Surrogate-model predictions

[surrogate HSE] monoclinic ZrO2 (space group P21/c, No. 14), Ta_Zr-Zn_Zr pair (remark: shallow levels aren't counted): (+/2+) CTL above the VBM = 0.39 eV
[estimated HSE] β-Si3N4, Sn_Si-Sn_Si pair (remark: shallow levels aren't counted): (4-/2-) CTL above the VBM = 4.98 eV
[surrogate HSE] rhombohedral LaAlO3, Y_La-La_i pair (remark: shallow levels aren't counted): (2+/3+) CTL above the VBM = 4.3 eV
[ML-HSE] tetragonal HfSiO4 (space group I41/amd, No. 141), In_Si-La_Si pair (remark: shallow levels aren't counted): (+/2+) CTL above the VBM = 0.18 eV
[estimated HSE] MgO, Co_i-H_i pair (remark: shallow levels aren't counted): (2+/3+) CTL above the VBM = 2.34 eV
[estimated HSE] Si2N2O (space group Cmc21), O on N's site next to Te on N's site (remark: shallow levels aren't counted): (2-/0) CTL above the VBM = 5.33 eV
[surrogate HSE] AlN, La_Al-Ti_Al pair (remark: shallow levels aren't counted): (+/2+) CTL above the VBM = 0.09 eV
[ML-estimated HSE] bixbyite In2O3 (space group Ia-3), P on O's site next to interstitial Cl (remark: shallow levels aren't counted): (0/2+) CTL above the VBM = 1.78 eV